ML estimates for materials that may not exist (not calculations):

| Formula | Symmetry | Method | Result |
|---|---|---|---|
| CaPd2P | Cmcm | ML-DFT-r2SCAN | L* value 72.0 |
| Ta3Ti4MoPdC2S7 | Cm | ML-DFT-r2SCAN | V/N 15.6 Å³ per atom |
| film of Fm3̄m ThSe(100) on I4/mmm CaO₂(001) | - | ML-r2SCAN+rVV10 | shortest interfacial contact distance 2.04 Å |
| Ag2MgGeS4 | I-4 | ML-DFT-r2SCAN | formation energy with SOC -0.67 eV/atom |